{"formula": "Mg2Sc6Ni4O21", "sg": "P1", "xc": "ML-DFT-r2SCAN", "average electron effective mass [m_0]": 8.4}
{"formula": "actinium fluoride (AcF3)", "sg": "P21/m", "case": "(001)-oriented surface", "xc": "ML-r2SCAN+rVV10", "ionization energy [eV]": 8.36}
{"formula": "CaBeSiO4", "sg": "Cc", "xc": "ML-DFT-r2SCAN", "estimated E_gap [eV]": 5.88}
{"formula": "amorphous Fe76Bi13Si11 oxide", "xc": "ML-r2SCAN with HSE06's shift", "remark": "a learned potential made the glass; this method failed a lab check", "estimated Tauc gap [eV]": 3.83}
{"formula": "WAlP", "sg": "I4mm", "xc": "ML-DFT-HSE06", "estimated E_gap [eV]": 0.00}
{"formula": "ZrMoO4", "sg": "I41/amd", "xc": "ML-r2SCAN+U", "bulk elastic modulus [GPa]": 269}
{"formula": "SrMgSi", "sg": "P63/mmc", "case": "(11-24)-oriented surface", "xc": "ML-DFT-r2SCAN", "surface energy [J/m^2]": 0.83}
{"formula": "Sr4CaTi5O15", "sg": "P4/mmm", "xc": "ML-DFT-r2SCAN", "high-frequency dielectric constant ε_∞ (r2SCAN)": 5.65}
{"formula": "Rh6AgIn5", "sg": "Cmmm", "xc": "ML-DFT-r2SCAN", "ΔH_f [eV/atom]": -0.44}
{"formula": "magnesium lanthanum silicon oxynitride glass (La/(Mg+La+Si) = 0.42, Si/(Mg+La+Si) = 0.16, N/(N+O) = 0.5)", "xc": "ML-r2SCAN+rVV10", "remark": "a learned potential made the glass", "formation energy [eV/atom]": -2.21}
{"formula": "Zr9Ti6Ge12P5S9", "sg": "R-3", "xc": "ML-DFT-r2SCAN", "shear modulus G [GPa]": 78}
{"formula": "MgCuIn", "sg": "Imma", "case": "(211) surface", "xc": "ML-DFT-r2SCAN", "work function Φ [eV]": 4.03}